# Neural-network predictions for possibly hypothetical materials

SnGaF6 (Fm-3m) by ML-r²SCAN => cohesive energy (E_coh) 4.05 eV atom⁻¹
NiAs2S6 (C2) by ML-r2SCAN+rVV10 => cohesive energy (E_coh) 3.40 eV atom⁻¹